Rough figures, taken from calculations and perturbed at random

| compound | case | method | remark | result |
|---|---|---|---|---|
| crystalline InGaZnO4, with Ga and Zn ordered in rows | Hf_In-V_Zn complex | approximate HSE06 | the host may rearrange around Hf_In–v_Zn(+1) | location of ε(+1/-1) above the valence band edge 0.64 eV |
| monoclinic ZrO2 | Nb_Zr-V_O pair | approximate HSE06 | - | transition level above valence band (-1/-2) 5.42 eV |
| α-Al2O3 | nearest-neighbor pair of a vacancy on the oxygen site and germanium in place of one aluminum atom | approximate HSE06 | Ge_Al–v_O can rearrange into a lower defect | binding energy (positive if they attract) (Ge_Al(-2) + v_O(0) → Ge_Al–v_O(-2)) 2.59 eV |
| cubic In2O3 | first-neighbour pair formed by the Al_In substitutional defect and N substituting for O | approximate HSE06 | - | +1/0 thermodynamic level (from VBM) 2.01 eV |